Rough figures, taken from calculations and perturbed at random

low quartz (SiO2), (S_O + Ge_Si) complex by approximate hybrid DFT (HSE06) => binding energy Eb for Ge_Si⁰ + S_O⁰ → (Ge_Si-S_O)⁰ (energy released on pairing) 1.05 eV
baddeleyite-type HfO2, (W_Hf + Si_Hf) complex by approximate hybrid DFT (HSE06) (remark: some electrons of Si_Hf–W_Hf(-3) may be the host's own) => (-2/-3) thermodynamic transition level above the valence band edge 5.47 eV
4H-SiC, (P_C + N_C) complex by approximate hybrid DFT (HSE06) => binding energy Eb for N_C⁺¹ + P_C⁺¹ + e⁻ → (N_C-P_C)⁺¹ (energy released on pairing) -0.02 eV
Si, (Vac_Si + Ga_Si) complex by approximate hybrid DFT (HSE06) => (0/-1) thermodynamic transition level below the conduction band edge 0.33 eV
Ge, diffusion of interstitial Sb, 1+ charge state by approximate DFT (r2SCAN) => energy barrier for three-dimensional migration 1.12 eV
GaN (P63mc), P migration by the interstitial mechanism, wurtzite, charge -1 by approximate DFT (r2SCAN) (remark: In r2SCAN a form with the displaced host atom further from the guest, or the host further rearranged, lies up to 0.5 eV below the lowest compact form) => (0 0 1) in-plane migration barrier 1.34 eV
Al2O3 (R-3c), Br migration by the interstitial mechanism, corundum, charge +1 by approximate hybrid DFT (HSE06) => energy barrier for three-dimensional migration 1.51 eV
InP (indium phosphide), (H_i + Sn_In) complex by approximate hybrid DFT (HSE06) => binding energy Eb for neutral defects (energy released on pairing) 1.51 eV
ZnO (zinc oxide), S–vacancy pair moving on the O sublattice, 2+ charge state by approximate hybrid DFT (HSE06) => (0 0 1) in-plane migration barrier 1.95 eV
AlN (aluminum nitride), (Ti_Al + Sc_Al) complex by approximate hybrid DFT (HSE06) => binding energy Eb for EF at midgap (energy released on pairing) -0.03 eV
hexagonal La2O3, (O_i + Si_La) complex by approximate hybrid DFT (HSE06) (remark: the host may rearrange around O_i(+2)) => binding energy Eb for Si_La⁺¹ + O_i⁺² → (Si_La-O_i)⁺³ (energy released on pairing) -0.04 eV
2H-WSe2, (P_Se + Mo_W) complex by approximate hybrid DFT (HSE06) => binding energy Eb for Mo_W⁰ + P_Se⁻¹ → (Mo_W-P_Se)⁻¹ (energy released on pairing) 0.13 eV
c-In2O3, (Vac_In + Zr_In) complex by approximate hybrid DFT (HSE06) (remark: Zr_In–v_In(+2) can rearrange into a lower defect; the host may rearrange around Zr_In–v_In(+2); the host may rearrange around Zr_In–v_In(+1)) => (+2/+1) thermodynamic transition level above the valence band edge 0.2 eV
h-BN (P6_3/mmc), (Mg_B + Be_B) complex by approximate hybrid DFT (HSE06) (remark: the host may rearrange around Be_B–Mg_B(+1); Be_B–Mg_B(0) has rearranged away from the named sites) => (+1/0) thermodynamic transition level above the valence band edge 0.1 eV
zircon-type ZrSiO4, diffusion of interstitial Ar, neutral charge state by approximate hybrid DFT (HSE06) (remark: In r2SCAN a form with the displaced host atom further from the guest, or the host further rearranged, lies up to 0.2 eV below the lowest compact form) => migration energy along [0 0 1] 0.35 eV
β-Ga2O3 (C2/m), (N_O + In_Ga) complex by approximate hybrid DFT (HSE06) => (0/-1) thermodynamic transition level above the valence band edge 2.42 eV
monoclinic ZrO2, (O_i + O_i) complex by approximate hybrid DFT (HSE06) (remark: O_i–O_i(0) is lower with its parts further apart) => binding energy Eb for O_i⁰ + O_i⁰ → (O_i-O_i)⁰ (energy released on pairing) -0.38 eV
alpha-quartz GeO2 (P3121), vacancy of O next to a vacancy of O by approximate hybrid DFT (HSE06) (remark: v_O–v_O(+4) may not be converged; v_O–v_O(+2) may not be converged) => (+4/+2) thermodynamic transition level above the valence band edge 2.23 eV
cubic BAs, (Vac_B + Vac_As) complex by approximate hybrid DFT (HSE06) (remark: v_As–v_B(-2) can rearrange into a lower defect; v_As–v_B can rearrange into a lower defect; v_As(-1) can rearrange into a lower defect) => binding energy Eb for Vac_As⁻¹ + Vac_B⁻¹ → (Vac_As-Vac_B)⁻² (energy released on pairing) 2.8 eV
2H-WS2 (P63/mmc), N on S's site by approximate hybrid DFT (HSE06) => (0/-1) thermodynamic transition level below the conduction band edge 1.2 eV
cubic Sc2O3, (N_O + F_O) complex by approximate hybrid DFT (HSE06) => binding energy Eb for F_O⁺¹ + N_O⁺² → (F_O-N_O)⁺³ (energy released on pairing) -0.33 eV
diamond-cubic C, diffusion of interstitial He, neutral charge state by approximate DFT (r2SCAN) => energy barrier for three-dimensional migration 2.27 eV
cubic Y2O3 (Ia-3), Hf on Y's site next to a vacancy of O by approximate hybrid DFT (HSE06) => binding energy Eb for Hf_Y⁰ + Vac_O⁻¹ → (Hf_Y-Vac_O)⁻¹ (energy released on pairing) 0.28 eV
ZnSe (zinc selenide), (In_Zn + Cl_Se) complex by approximate hybrid DFT (HSE06) => binding energy Eb for EF at midgap (energy released on pairing) -0.31 eV